Learned estimates of DFT results for possibly hypothetical materials

| formula | method | remark | hole barrier from the first layer into the second [eV] |
|---|---|---|---|
| In0.8125Ga0.1875P/GaAs on In0.375Al0.625As(001) | ML-HSE06 with spin–orbit coupling | this method failed a lab check | -0.53 |
| GaP/SiGe (Ge fraction 0.40625) heterojunction grown on Si0.1875Ge0.8125(001) | ML-HSE06 with spin–orbit coupling | this method failed a lab check | -0.38 |
| In0.25Al0.625Ga0.125N/AlGaN (Al fraction 0.875) heterojunction grown on GaN(0001) | ML-HSE06 with spin–orbit coupling | this method failed a lab check | 0.34 |
| AlSb/ZnMgSe (Zn fraction 0.3125) heterojunction grown on GaSb(001) | ML-HSE06 with spin–orbit coupling | this method failed a lab check | 1.71 |
| MgSeTe (Te fraction 0.9375)/Hg0.375Cd0.625Se0.5625Te0.4375 heterojunction grown on CdTe(001) | ML-HSE06 with spin–orbit coupling | this method failed a lab check | -0.58 |
| ZnCdS (Zn fraction 0.375)/GaAsP (P fraction 0.5625) heterojunction grown on ZnS0.75Te0.25(001) | ML-HSE06 with spin–orbit coupling | this method failed a lab check | -1.20 |
| In0.75Al0.25P/InAs0.3125P0.6875 on ZnSe(001) | ML-HSE06 with spin–orbit coupling | this method failed a lab check | -0.46 |
| Zn0.9375Mg0.0625S/Cd0.875Mg0.125S0.8125Te0.1875 on ZnSe(001) | ML-HSE06 with spin–orbit coupling | this method failed a lab check | -0.58 |
| InGaAs (In fraction 0.125)/InAsP (P fraction 0.6875) heterojunction grown on InP(001) | ML-HSE06 with spin–orbit coupling | this method failed a lab check | 0.36 |
| AlGaN (Al fraction 0.5625)/InGaN (In fraction 0.25) heterojunction grown on ZnO(0001) | ML-HSE06 with spin–orbit coupling | this method failed a lab check | -0.48 |
| GaAs/GaAs0.6875P0.3125 on GaP(110) | ML-HSE06 with spin–orbit coupling | this method failed a lab check | 0.21 |
| GaAsSb (Sb fraction 0.5)/InGaP (In fraction 0.75) heterojunction grown on In0.8125Ga0.1875P(001) | ML-HSE06 with spin–orbit coupling | this method failed a lab check | 0.89 |
| InAs/In0.6875Al0.3125As0.4375Sb0.5625 heterojunction grown on GaAs(001) | ML-HSE06 with spin–orbit coupling | this method failed a lab check | -0.48 |
| In0.1875Al0.625Ga0.1875P/ZnSSe (Se fraction 0.4375) heterojunction grown on Ge(001) | ML-HSE06 with spin–orbit coupling | this method failed a lab check | 0.40 |
| InGaAs (In fraction 0.3125)/AlGaAs (Al fraction 0.25) heterojunction grown on GaAs(110) | ML-HSE06 with spin–orbit coupling | this method failed a lab check | 0.31 |
| Si0.9375Sn0.0625/Si0.15625Ge0.84375 on Si0.25Ge0.75(001) | ML-HSE06 with spin–orbit coupling | this method failed a lab check | -0.42 |
| In0.875Ga0.125P/In0.75Ga0.25P on InP(110) | ML-HSE06 with spin–orbit coupling | this method failed a lab check | -0.05 |
| Si0.25Ge0.65625Sn0.09375/Zn0.375Cd0.5Mg0.125Se heterojunction grown on CdSe(001) | ML-HSE06 with spin–orbit coupling | this method failed a lab check | 1.42 |
| AlAsP (P fraction 0.625)/GaAsP (P fraction 0.375) heterojunction grown on AlAs0.375P0.625(001) | ML-HSE06 with spin–orbit coupling | this method failed a lab check | -0.74 |
| ZnSe/Al0.1875Ga0.8125As0.625P0.375 on Al0.3125Ga0.6875As(001) | ML-HSE06 with spin–orbit coupling | this method failed a lab check | -0.71 |
| In0.375Ga0.625As0.0625Sb0.9375/In0.25Al0.4375Ga0.3125Sb heterojunction grown on InAs(001) | ML-HSE06 with spin–orbit coupling | this method failed a lab check | 0.19 |
| AlGaSb (Al fraction 0.1875)/AlGaSb (Al fraction 0.5) heterojunction grown on In0.125Al0.875Sb(001) | ML-HSE06 with spin–orbit coupling | this method failed a lab check | 0.16 |
| GaP/GaAs heterojunction grown on AlAs(001) | ML-HSE06 with spin–orbit coupling | this method failed a lab check | -0.27 |
| In0.4375Ga0.5625As0.25Sb0.75/Zn0.6875Mg0.3125S0.0625Se0.9375 heterojunction grown on Zn0.52Cd0.48Se(110) | ML-HSE06 with spin–orbit coupling | this method failed a lab check | 2.02 |
| In0.625Ga0.375As/MgS0.125Se0.75Te0.125 on InP(001) | ML-HSE06 with spin–orbit coupling | this method failed a lab check | 1.38 |
| InGaP (In fraction 0.4375)/InGaAs (In fraction 0.125) heterojunction grown on GaAs(110) | ML-HSE06 with spin–orbit coupling | this method failed a lab check | -0.54 |
| Zn0.125Mg0.875S0.75Te0.25/AlAsSb (Sb fraction 0.5625) heterojunction grown on InP(001) | ML-HSE06 with spin–orbit coupling | this method failed a lab check | -1.47 |
| Si0.3125Ge0.625Sn0.0625/Ge heterojunction grown on Si0.65625Ge0.21875Sn0.125(001) | ML-HSE06 with spin–orbit coupling | this method failed a lab check | -0.16 |
| AlAsSb (Sb fraction 0.0625)/AlAs0.3125P0.625Sb0.0625 heterojunction grown on Al0.5625Ga0.4375P(001) | ML-HSE06 with spin–orbit coupling | this method failed a lab check | 0.30 |
| ZnCdSe (Zn fraction 0.375)/InAsP (P fraction 0.5625) heterojunction grown on In0.75Al0.25As(001) | ML-HSE06 with spin–orbit coupling | this method failed a lab check | -0.56 |
| Al0.375Ga0.625As0.8125Sb0.1875/In0.5Ga0.5As0.875Sb0.125 heterojunction grown on InAs0.375P0.625(001) | ML-HSE06 with spin–orbit coupling | this method failed a lab check | 0.00 |
| In0.3125Ga0.6875As0.75Sb0.25/GaAsP (P fraction 0.875) heterojunction grown on InP(001) | ML-HSE06 with spin–orbit coupling | this method failed a lab check | 0.28 |